Task: estimate the ML-r²SCAN+rVV10 and r²SCAN result for Sb2Se2S (space group R3m).
Answer: hole polaron stabilization energy 18.6 meV